Surrogate-model predictions

R-3m Sr3V2O8(0001) on P63mc BeO(0001)B by estimated r2SCAN+rVV10 => work of separation 2.04 J/m²
Pnnm RuAs2(010) on R-3m LiRhO2(0001) by estimated r2SCAN+rVV10 => work of separation 0.6 J/m²
P63/mmc Co(0001) on P6/mmm CoSn(0001) by estimated r2SCAN+rVV10 => work of separation 3.88 J/m²
hexagonal NbN(10-10)/orthorhombic Ru2Si(010) stack by estimated r2SCAN+rVV10 => work of separation 3.03 J/m²
orthorhombic LaCrO3(100)/hexagonal MoS2(0001) stack by estimated r2SCAN+rVV10 => work of separation 0.5 J/m²
rhombohedral Sb(0001)/cubic Nb3Pt(111) stack by estimated r2SCAN+rVV10 => work of separation 2.65 J/m²
cubic RhSi(110)/B2 TiRe(110) stack by estimated r2SCAN+rVV10 => work of separation 4.22 J/m²
tetragonal RbAlF4(111)/Ruddlesden-Popper Ba2ZrS4(001) stack by estimated r2SCAN+rVV10 => work of separation 0.46 J/m²
tetragonal V3B2(110)/monoclinic ZrTe3(001) stack by estimated r2SCAN+rVV10 => work of separation 2.63 J/m²
cubic YH2(111)/MAX-phase V2GaC(0001) stack by estimated r2SCAN+rVV10 => work of separation 2.58 J/m²
marcasite-type CuSe2(010)/hexagonal Re(0001) stack by estimated r2SCAN+rVV10 => work of separation 2.43 J/m²
bcc K(110)/hexagonal VP(10-10) stack by estimated r2SCAN+rVV10 => work of separation 0.98 J/m²
CoSi2(111)–CuPd(110) interface by estimated r2SCAN+rVV10 (remark: this method has passed no lab check, and failed one on pairs that react) => work of separation 3.69 J/m²
fcc Al(100)/trigonal SiTe2(01-11) stack by estimated r2SCAN+rVV10 => work of separation 0.96 J/m²
orthorhombic RuP2(010)/rhombohedral MgTiO3(0001) stack by estimated r2SCAN+rVV10 => work of separation 0.48 J/m²
tetragonal WB(001)/hexagonal Zn(0001) stack by estimated r2SCAN+rVV10 => work of separation 2.41 J/m²
Pm-3m NbIr3(111) on P4/mmm MnIr(112) by estimated r2SCAN+rVV10 => work of separation 4.52 J/m²
bcc Li(100)/orthorhombic Pd3B(110) stack by estimated r2SCAN+rVV10 => work of separation 2.69 J/m²
OsB2(210)–Na(110) interface by estimated r2SCAN+rVV10 (remark: this method has passed no lab check, and failed one on pairs that react) => work of separation 1.77 J/m²
monoclinic Al2O3(100)/cubic TiPtGe(110) stack by estimated r2SCAN+rVV10 => work of separation 0.94 J/m²
orthorhombic NiGe(001)/chalcopyrite MgGeAs2(110) stack by estimated r2SCAN+rVV10 (remark: this method failed a lab check: work of separation) => work of separation 1.24 J/m²
P63/mmc Tc(0001) on P-6m2 TaN(10-10) by estimated r2SCAN+rVV10 => work of separation 3.28 J/m²
4H-type SiC(11−20)–La(111) interface by estimated r2SCAN+rVV10 (remark: this method failed its lab check) => work of separation 2.93 J/m²
P63/mmc CrSb(0001) on Cmm2 V2MoO8(010) by estimated r2SCAN+rVV10 (remark: this method failed a lab check: work of separation) => work of separation 3.3 J/m²